## P4O6Se in P2_1/c, (100) facet
ML-RPBE results
E_ads(H) from RPBE: 0.85 eV

## Zr2P3C4 in P63/mmc, (0001) surface
an ML model of the study of adsorption in HSE06 (starting from r2SCAN's structures) results
O adsorption energy (HSE06): 0.35 eV

## HPd2Au3 in Cm, (111) facet
ML-RPBE results
E_ads(H) from RPBE: -0.12 eV

## Hf2ZrC2 in R-3m, (0001) facet
an ML model of the study of adsorption in HSE06+D4 (starting from r2SCAN's structures) results
E_ads(H) from HSE06+D4: -1.63 eV

## V3Mo2S12 in Pbcn, (100) surface
ML-RPBE results
ΔE_CO* (RPBE): -0.09 eV

## Cu3SiTe4 in I-42m, (001) facet
an ML model of the study of adsorption in HSE06 (starting from r2SCAN's structures) results
H adsorption energy (HSE06): 0.20 eV

## Au2Sb3 in R-3m, (01-12) facet
ML-r2SCAN results
r²SCAN ΔE_ads(H): 0.20 eV

## SbAsO3 in P21/c, (010) surface
ML-RPBE results
E_ads(N) from RPBE: 2.57 eV